Machine-learning estimates, not calculations

We ran estimated r2SCAN+rVV10 on cubic TiW(110) [bcc (110)] on top of anti-ThCr2Si2-type La2BiO2(103) and found that its ideal work of separation (W_sep) is 2.13 J m⁻².

When P212121 BaSiO3(001) on Pbam Ca2SnO4(010) is calculated with estimated r2SCAN+rVV10, the ideal work of separation (W_sep) is 1.53 J m⁻².

When hexagonal LaGa2(0001) on top of hexagonal VB2(10-11) is calculated with estimated r2SCAN+rVV10, the ideal work of separation (W_sep) is 2.53 J m⁻².

When α-Ga(001) on top of marcasite-type CuSe2(010) is calculated with estimated r2SCAN+rVV10, the ideal work of separation (W_sep) is 0.98 J m⁻².

We ran estimated r2SCAN+rVV10 on TiSi2(111) [Fddd] on top of L12 CuAu3(110) and found that its ideal work of separation (W_sep) is 2.65 J m⁻².

We ran estimated r2SCAN+rVV10 on Fm-3m Ag(110) on P4/mbm Nb3Si2(100) and found that its ideal work of separation (W_sep) is 2.49 J m⁻².

We ran estimated r2SCAN+rVV10 on γ′-Cu3Al(100) on top of WC-type ZrTe(10-10) and found that its ideal work of separation (W_sep) is 0.96 J m⁻².

We ran estimated r2SCAN+rVV10 on tetragonal PbClF(001) on top of orthorhombic Sr2In2O5(100) and found that its ideal work of separation (W_sep) is 0.88 J m⁻².